Learned estimates of DFT results for possibly hypothetical materials (not calculations)

- NbGe2 on Ga2AsSb(001): ML-DFT (r2SCAN) interface energy 1.12 J/m²
- PbGe7O16 (P1), O vacancy: ML-r²SCAN with HSE06 band edges (remark: further charges may be stable) transition level above valence band (+1/0) 1.88 eV
- Y2WO6 (C2/c): ML-DFT (r2SCAN) energy of formation -3.31 eV per atom
- (121)-oriented orthorhombic Al$_2$Mo$_3$O$_{12}$ surface, from the bulk band edges: ML-hybrid DFT (HSE06) ionization potential 9.74 eV